Approximate values: calculated results with some random noise added.

Next is the C_O–F_O complex in m-HfO2 (remark: C_O–F_O(+5) may not be converged), where approximate hybrid DFT (HSE06) puts the metastable (+5/+6) defect level below the bottom of the conduction band at about 3.79 eV.
For the n-type SBH for Ni2In on AlN(000-1) (remark: this method failed its lab check), the approximate r2SCAN with HSE06 band edges value is 3.74 eV.
For the energy of segregation from the silicon interior to the interface of an interfacial Sn_Ge or Sn_Si defect in the Si0.75Ge0.25/Si(001) heterostructure (1.69×10¹⁴ per cm²) (remark: the alloy is an ordered stand-in), approximate hybrid DFT (HSE06) yields about -0.06 eV.
The predicted ΔSBH for electrons for In for Si in plane 4 (site 1, with 4 Si as neighbours) at a contact of amorphous Ni0.50Si0.50 on Si, sample 3, using approximate r2SCAN (VASP, relaxed, spin orbit: False), is about 0.28 eV.
Approximate hybrid DFT (HSE06) predicts the energy of segregation from the silicon interior to the interface for B replacing Ge or Si at the interface between Ge and the Si(001) substrate (1.69×10¹⁴ per cm²) to be about -0.43 eV.
If you need the (-1/0) defect level below the bottom of the conduction band for B on Al's site next to a vacancy of N in wurtzite AlN (P63mc) (remark: B_Al–v_N can rearrange into a lower defect), approximate hybrid DFT (HSE06) gives 1.12 eV.
